In place of calculations or measurements, all entries below give a machine-learned model's estimate of what the named method would yield. Some random noise has been added.

The estimated hybrid DFT (HSE06) data give the E_bind (positive = bound) for neutral defects for Br on Ge's site next to C on Ge's site in zinc-blende SiGe (F-43m, an ordered alloy) as 1.01 eV.
For the complex formed when one Pt atom in an interstitial position joins the dopant-decorated vacancy BeV in silicon (Si), we find the estimated hybrid DFT (HSE06) neutral-interstitial binding energy to be 4.8 eV.
Note on As on Si's site next to Ru on Si's site in zinc-blende SiGe (F-43m, an ordered alloy): binding energy of the complex for neutral defects (energy released on pairing) with estimated hybrid DFT (HSE06) is 1.2 eV.
We report the estimated hybrid DFT (HSE06) incremental interstitial binding energy for interstitial Fe attached to a vacant site bordered by three Zn in substitutional positions in germanium (Ge) (remark: all defects neutral) as 1.66 eV.
The estimated hybrid DFT (HSE06) functional places the E_bind (energy cost of separating the pair) for neutral defects for As on Si's site next to Hf on Si's site in diamond cubic Si (Fd-3m) at 0.97 eV.
Method: estimated hybrid DFT (HSE06); property: pairing energy for neutral defects (energy released on pairing); structure: Se_Si-Auᵢ in Si; value: about 0.8 eV.
Turning to the (Li_Ge + Al_Ge) complex in germanium, the estimated hybrid DFT (HSE06) binding energy E_b for neutral pair from neutral constituents (positive if bound) amounts to 0.5 eV.
